Formula; Symmetry; Method; Electrical resistivity times electron MFP [×10⁻¹⁶ Ω m²]
Pd2TaIn; P4/mmm; ML-r²SCAN; 9.0